Surrogate-model predictions

romarchite (SnO), sulfur at an oxygen site next to tungsten replacing a tin atom by ML-HSE06 → binding energy for all-neutral constituents 0.11 eV
4H-SiC, Mg on Si's site next to interstitial Co by ML-predicted HSE06 → binding energy for E_F pinned at mid-gap 1.72 eV
β-Si3N4, nearest-neighbor pair of a lithium interstitial and zirconium replacing a silicon atom by estimated HSE06 → charge-conserving binding energy for Zr_Si(-2) + Li_i(-1) → Zr_Si–Li_i(-3) 0.29 eV
2H-WS2 in P63/mmc, missing S atom beside Cl on the S site by ML-HSE06 → binding energy of the neutral pair 0.69 eV